Surrogate-model predictions

Q: What does surrogate HSE06 give for one N atom in place of a host O atom and a single Hf vacancy side by side in monoclinic HfO2 (remark: shallow levels aren't counted)?
A: The transition level above valence band (+1/-2) is 2.68 eV.